Q: What does ML-RPBE give for a (10-14) slab of CaTiCN [R3m]?
A: The OH adsorption energy (RPBE) is -1.48 eV.

Task: estimate the ML model of the study of adsorption in HSE06+D4 (starting from r²SCAN's structures) result for a (212) slab of Al7Mn8 [P-1].
Answer: CO adsorption energy (HSE06+D4) -1.86 eV

Q: What does ML-RPBE give for a (001) slab of cuprous sulfide [C2/m]?
A: The RPBE adsorption energy of O is 2.19 eV.

Q: What does ML-RPBE give for a (100) slab of Cr3Si-type V3Ni?
A: The RPBE adsorption energy of O is -2.50 eV.

Task: estimate the ML-BEEF-vdW, on RPBE's structures result for a (111) slab of osmium monoboride [Cmcm].
Answer: O adsorption energy (BEEF-vdW) -0.38 eV

Q: What does ML-DFT-r2SCAN give for a (20-21) slab of Y5ScAl4In2Ni6 [P-62m]?
A: The E_ads(H) from r2SCAN is -0.95 eV.

Q: What does ML-RPBE give for a (0001) slab of FePdRh2Au2 [P-3m1]?
A: The RPBE adsorption energy of H is 0.20 eV.

Q: What does an ML model of the study of adsorption in HSE06+D4 (starting from r²SCAN's structures) give for the (001) surface of HfGeO4 [I41/a]?
A: The CO adsorption energy (HSE06+D4) is -0.53 eV.

Q: What does an ML model of the study of adsorption in HSE06+D4 (starting from r²SCAN's structures) give for a (301) slab of BaZnAs2O5 [C2/c]?
A: The H* adsorption energy ΔE_ads (hybrid DFT, HSE06+D4) is 0.96 eV.

Q: What does ML-DFT-r2SCAN give for a (001) slab of Fe7Co4Te [P-1]?
A: The E_ads(O) from r2SCAN is 0.39 eV.

Task: estimate the ML-RPBE result for the (010) surface of NiMoO4 [P2/c].
Answer: CO adsorption energy (RPBE) -0.35 eV

Task: estimate the ML-RPBE result for the (11-23) surface of CoPd3 [R-3m].
Answer: OH adsorption energy (RPBE) 0.43 eV

Task: estimate the ML-RPBE result for a (10-10) slab of LaPtInH2 [P6_3/mmc].
Answer: RPBE adsorption energy of H -0.17 eV

Task: estimate the ML-RPBE result for the (010) surface of Pd2GeAs [Pmn21].
Answer: CH3 adsorption energy (RPBE) 0.73 eV

Q: What does an ML model of the study of adsorption in HSE06 (starting from r²SCAN's structures) give for a (10-11) slab of Nb4AuInC2 [P-6m2]?
A: The H adsorption energy (HSE06) is -1.02 eV.

Q: What does ML-DFT-r2SCAN give for the (111) surface of SrSc2Pt3 [Pnma]?
A: The E_ads(H) from r2SCAN is -0.65 eV.

Task: estimate the ML model of the study of adsorption in HSE06 (starting from r²SCAN's structures) result for a (10-11) slab of Ca2YbO3 [P-3m1].
Answer: Cl adsorption energy (HSE06) -2.77 eV

Task: estimate the ML-RPBE result for a (201) slab of Ni3Pd4 [C2/m].
Answer: RPBE adsorption energy of H -0.33 eV

Q: What does ML-DFT-r2SCAN give for a (010) slab of LiPd5Cd4 [Cmmm]?
A: The E_ads(H) from r2SCAN is -0.35 eV.

Q: What does an ML model of the study of adsorption in HSE06+D4 (starting from r²SCAN's structures) give for a (111) slab of Fe2Cr(AlO3)3 [C2/c]?
A: The OH adsorption energy (HSE06+D4) is 0.04 eV.

Task: estimate the ML-RPBE result for a (010) slab of Ca3ZnAg9Mo3Ir [Cmmm].
Answer: OH adsorption energy (RPBE) -0.93 eV

Q: What does an ML model of the study of adsorption in HSE06+D4 (starting from r²SCAN's structures) give for a (101) slab of LaCoRhGa2 [P4/nmm]?
A: The OH adsorption energy (HSE06+D4) is -1.46 eV.

Q: What does ML-RPBE give for a (100) slab of Pt3Bi2S2 [I2_13]?
A: The RPBE adsorption energy of H is -0.27 eV.

Q: What does an ML model of the study of adsorption in HSE06 (starting from r²SCAN's structures) give for a (100) slab of ordered MgIn0.5Al0.5Te2 [I-4]?
A: The H adsorption energy (HSE06) is 0.15 eV.